# Properties predicted by machine learning for possibly hypothetical materials (not first-principles results)

When the ZrSiTe/ML GaS contact is calculated with ML-r²SCAN+rVV10, the unrelaxed work of separation is 0.24 J/m².